monoclinic Cl3(NO3)2(N3) [P2_1, #4], migration of the chlorine vacancy, ion charge: 1, path: the easiest by ML-HSE06 on a learned potential's paths => Em 0.7 eV
orthorhombic Ca2MgSb2 [Ibam, #72], Mg_i diffusion, ion charge: 2, path: the easiest by ML-r²SCAN+rVV10 on a learned potential's paths => Em 0.5 eV
tetragonal Mo2CrB2 [P4/mbm, #127], migration of the molybdenum vacancy, path: the easiest by ML-r²SCAN on a learned potential's paths => Em 3.2 eV
rhombohedral Ca2Ti7O16 [R-3, #148], migration of the calcium vacancy, ion charge: 2, path: the easiest by ML-HSE06 on a learned potential's paths => Em 1.2 eV
hexagonal Ti2GdC [P6_3/mmc, #194], migration of the carbon vacancy, path: the easiest by ML-r²SCAN on a learned potential's paths => Em 2.5 eV
monoclinic Ca3Ce2ThP6 [C2/m, #12], migration of the cerium vacancy, ion charge: 2, path: the easiest by ML-HSE06 on a learned potential's paths => Em 2.3 eV
tetragonal Ba2ZrGa10 [I4/mmm, #139], migration of the gallium vacancy, path: the easiest by ML-r²SCAN on a learned potential's paths => Em 0.4 eV
orthorhombic Ag2Si2O5 [Pbcm, #57], migration of the oxygen vacancy, ion charge: -2, path: the easiest by ML-r²SCAN on a learned potential's paths => Em 0.8 eV
orthorhombic Ba3SiSe5 [Pnma, #62], migration of the barium vacancy, ion charge: 2, path: the easiest by ML-HSE06 on a learned potential's paths => Em 0.9 eV
monoclinic Li5Cu7 [C2/m, #12], Cu_i diffusion, path: the easiest by ML-r²SCAN on a learned potential's paths => Em 0.1 eV
Ca3YAlGe2S5 [P1], S migration by the vacancy mechanism, charge: -2, path: the easiest by ML-r²SCAN+rVV10 on a learned potential's paths => Em 1.6 eV
tetragonal Cu5Te4 [P4mm, #99], Te_i diffusion, path: the easiest by ML-r²SCAN+rVV10 on a learned potential's paths => Em 0.3 eV
tetragonal La5Ir2Pd [I4/mcm, #140], La_i diffusion, path: the easiest by ML-r²SCAN on a learned potential's paths => Em 0.3 eV
monoclinic VAs2 [C2/m, #12], migration of the arsenic vacancy, path: the easiest by ML-r²SCAN on a learned potential's paths => Em 0.6 eV
tetragonal CoS [P4_2/m, #84], Co_i diffusion, ion charge: 2, path: the easiest by ML-r²SCAN on a learned potential's paths => Em 0.6 eV
orthorhombic In4Se3 [Pnnm, #58], Se_i diffusion, path: the easiest by ML-r²SCAN+rVV10 on a learned potential's paths => Em 0.8 eV